Machine-learning estimates, not calculations

formula, symmetry, system, method, remark, result
bixbyite Sc₂O₃, "Ia3̄, no. 206", "tin hopping between interstitial positions, q=+4", ML-predicted r2SCAN, -, migration barrier 2.13 eV
alpha-SnO, -, boron–chromium complex (B_Sn–Crᵢ), ML-estimated HSE06, -, association energy (energy cost of separating the pair) for neutral defects 1.64 eV
SnO2, P42/mnm, "Br migration by the interstitial mechanism, rutile, charge -1", surrogate r2SCAN, -, migration barrier 0.39 eV
β-Ga₂O₃, "C2/m, no. 12", "iodine hopping between interstitial positions, q=+1", surrogate r2SCAN, -, migration barrier 0.3 eV
2H-WSe₂, -, fluorine–lithium complex (F_Se–Li_W), surrogate HSE06, -, association energy (energy cost of separating the pair) for F_Se[0] + Li_W[2-] -> (F_Se-Li_W)[2-] 2.45 eV
wurtzite AlN, P63mc, Mg on Al's site next to Sc on Al's site, ML-predicted HSE06, -, association energy (energy cost of separating the pair) for Fermi energy at mid-gap 0 eV
3C-SiC, "F4̄3m, no. 216", nitrogen–iron complex (N_Si–Feᵢ), estimated HSE06, -, association energy (energy cost of separating the pair) for neutral defects 1.6 eV
bixbyite In2O3, Ia-3, Ge on In's site next to Ta on In's site, ML-predicted HSE06, -, association energy (energy cost of separating the pair) for Ge_In[1+] + Ta_In[2+] -> (Ge_In-Ta_In)[3+] -0.49 eV
quartz (SiO₂), "P3₂21, no. 154", nitrogen–niobium complex (N_O–Nb_Si), ML-predicted HSE06, shallow levels aren't counted, transition level ε(1+/0) measured from the VBM 1.72 eV
ZnO, -, aluminum–antimony complex (Al_Zn–Sb_Zn), surrogate HSE06, shallow levels aren't counted, transition level ε(3+/2+) measured from the VBM 1.25 eV
GaN, -, carbon–carbon complex (C_N–Cᵢ), ML-HSE06, -, association energy (energy cost of separating the pair) for Fermi energy at the conduction band edge 0.61 eV
zincblende SiGe, "F4̄3m, no. 216", "complex of a substitutional bismuth impurity at the silicon site and a substitutional vanadium impurity at the germanium site, chemically ordered alloy", estimated HSE06, -, association energy (energy cost of separating the pair) for Fermi energy at mid-gap 0.93 eV
quartz-type GeO₂, -, fluorine–lithium complex (F_O–Li_Ge), surrogate HSE06, shallow levels aren't counted, transition level ε(1+/0) measured from the VBM 1.1 eV
theta-Al₂O₃, -, molybdenum–phosphorus complex (Mo_Al–P_O), ML-estimated HSE06, shallow levels aren't counted, transition level ε(3+/2+) measured from the VBM 0.99 eV
2H-WS₂, -, zirconium–vacancy complex (Zr_W–v_W), estimated HSE06, -, association energy (energy cost of separating the pair) for neutral defects 1.12 eV
monoclinic HfO₂, "P2₁/c, no. 14", sodium–tungsten complex (Na_Hf–W_Hf), ML-estimated HSE06, shallow levels aren't counted, transition level ε(1-/2-) measured down from the CBM 2.09 eV
h-BN, "P6₃/mmc, no. 194", indium–titanium complex (In_B–Ti_B), ML-estimated HSE06, -, association energy (energy cost of separating the pair) for neutral defects 0.44 eV
cubic BAs, "F4̄3m, no. 216", carbon–nickel complex (C_As–Ni_B), ML-estimated HSE06, -, association energy (energy cost of separating the pair) for Fermi energy at the conduction band edge -0.13 eV
MgO, -, titanium–nickel complex (Ti_Mg–Niᵢ), ML-predicted HSE06, -, association energy (energy cost of separating the pair) for Ti_Mg[2+] + Niᵢ[1+] -> (Ti_Mg-Niᵢ)[3+] -0.87 eV
monoclinic ZrO₂, -, vacancy–manganese complex (v_O–Mnᵢ), surrogate HSE06, -, association energy (energy cost of separating the pair) for v_O[2+] + Mnᵢ[4+] -> (v_O-Mnᵢ)[6+] -1.02 eV
orthorhombic YF₃, "Pnma, no. 62", "arsenic hopping between interstitial positions, q=+3", ML-predicted r2SCAN, -, migration barrier 1.71 eV
beta-Si₃N₄, -, tin–manganese complex (Sn_Si–Mnᵢ), ML-estimated HSE06, shallow levels aren't counted, transition level ε(1+/0) measured from the VBM 2.87 eV
Si, -, selenium–fluorine complex (Se_Si–Fᵢ), ML-HSE06, -, association energy (energy cost of separating the pair) for Fermi energy at mid-gap 1.16 eV
fluorite-type CaF₂, "Fm3̄m, no. 225", "tantalum hopping between interstitial positions, q=+5", estimated r2SCAN, -, migration barrier 3.41 eV
sinoite (Si₂N₂O), -, boron–lithium complex (B_Si–Liᵢ), estimated HSE06, -, association energy (energy cost of separating the pair) for B_Si[1-] + Liᵢ[1-] -> (B_Si-Liᵢ)[2-] -0.31 eV
GaAs, -, silver–copper complex (Ag_Ga–Cuᵢ), estimated HSE06, -, association energy (energy cost of separating the pair) for Ag_Ga[1-] + Cuᵢ[1+] -> (Ag_Ga-Cuᵢ)[0] 0.63 eV
GaSb, -, "migration of the Y_Ga–v_Ga pair, q=-1", ML-estimated r2SCAN, -, migration barrier 1.89 eV
ZrHfO₄, "Pc, no. 7", "aluminum–tungsten complex (Al_Zr–W_Hf), chemically ordered alloy", ML-predicted HSE06, -, association energy (energy cost of separating the pair) for Al_Zr[1-] + W_Hf[3-] -> (Al_Zr-W_Hf)[4-] -0.18 eV
InP, F-43m, "Ni migration by the interstitial mechanism, zinc-blende, charge 0", surrogate HSE06, -, migration barrier 0.69 eV
Ge, -, tellurium–manganese complex (Te_Ge–Mnᵢ), surrogate HSE06, -, association energy (energy cost of separating the pair) for neutral defects 0.48 eV
tetragonal SrTiO3, I4/mcm, In on Sr's site next to N on O's site, ML-predicted HSE06, -, association energy (energy cost of separating the pair) for In_Sr[1+] + N_O[1-] -> (In_Sr-N_O)[0] 0.19 eV
AlAs, -, "oxygen hopping between interstitial positions, q=-2", ML-predicted HSE06, -, migration barrier 2.06 eV